Machine-learning estimates, not calculations

We ran ML-estimated HSE06 on Ti_Al–Te_O in theta-alumina (remark: shallow levels aren't counted) and found that its trap level E_t − E_v (+2/+1) is 1.12 eV.
When Ta_Hf–Ni_Hf in m-hafnium oxide is calculated with estimated HSE06 (remark: shallow levels aren't counted), the trap level E_t − E_v (-1/-2) is 4.84 eV.
When Cu_i–Pd_Si in beta-silicon carbide is calculated with ML-estimated HSE06 (remark: shallow levels aren't counted), the trap level E_t − E_v (+1/0) is 0.37 eV.
We ran estimated HSE06 on V_Ga–V_Ga in GaN (gallium nitride) (remark: shallow levels aren't counted) and found that its trap level E_t − E_v (0/-1) is 1.6 eV.